# Properties predicted by machine learning for real and hypothetical materials

Formula, Symmetry, Case, Method, Remark, Result
Rb3SrCd2F9, P-3m1, -, ML-r²SCAN+rVV10 shifted to the HSE06 gap, -, photon energy hν at the 10 per micron onset of direct absorption 7.70 eV
MgSnP2, I-42d, antisite Sn on the P sublattice, ML-HSE, further charges may be stable, (0/-) thermodynamic transition level below the conduction band edge 0.84 eV
Sr14Zn7Ga29Ni3, P4/mmm, -, ML-r²SCAN, -, reflectivity (550 nm) 59.5 %
ordered Zn2In0.4Ga0.6AgSe4, I-4, -, ML-HSE, -, estimated Eg (with SOC) 1.48 eV